Predictions of a model fitted to DFT for real and hypothetical materials (not calculations)

## film of Fd-3m magnesium aluminate (110) on Pm-3m strontium titanate (100)
ML-r2SCAN+rVV10 with HSE06 band edges results
VBM of MgAl2O4 relative to SrTiO3: -0.78 eV

## Co1 Rh1 Ti2 (space group P4/mmm), (110)-oriented surface
ML-BEEF-vdW, on RPBE's structures results
BEEF-vdW hydrogen adsorption energy E_ads: -0.70 eV